Estimates, from a fitted model

For each compound: ML-estimated formation enthalpy [eV per atom]; ML-estimated Debye temperature [kelvins]; ML-estimated Young's modulus E [GPa]
As$_{8}$S$_{15}$ -0.15 207 29
O$_{7}$P$_{2}$Pb -2.01 367 80
BrCO -0.46 167 14
pyrochlore O$_{7}$Tb$_{2}$Zr$_{2}$ -3.84 520 230
Fe0.2325V0.6975O -2.21 528 190
Cs3Cd5I4Cl9 -1.44 130 19
Ba3B2O6 -3.08 228 43
Cu3Nb 0.00 336 160